Rough figures, taken from calculations and perturbed at random.

The approximate DFT-HSE06 binding energy Eb ((La_Hf–V_O)²⁻ formed from La_Hf⁻ + V_O⁻, energy released on pairing) for La on Hf's site next to a vacancy of O in HfZrO4 (Pc, an ordered alloy) is about 0.34 eV.
For O on F's site next to a vacancy of F in CaF2 (Fm-3m), the binding energy Eb ((O_F–V_F)²⁻ formed from O_F⁻ + V_F⁻, energy released on pairing) at the approximate PBE0 level of theory is about -0.28 eV.
The value we adopt for the approximate DFT-HSE06 binding energy Eb ((Al_B–Al_B)⁺ formed from Al_B⁰ + Al_B⁰ + h⁺, energy released on pairing) of the (Al_B + Al_B) complex in h-BN (P63/mmc) is about 0.53 eV.
System: the (Mg_Zr + Nb_Zr) complex in monoclinic ZrO2 (P21/c) (remark: the host may rearrange around Mg_Zr–Nb_Zr(+1)); functional: approximate PBE0; binding energy Eb ((Mg_Zr–Nb_Zr)⁺ formed from Mg_Zr⁰ + Nb_Zr⁺, energy released on pairing): about 0.0 eV.
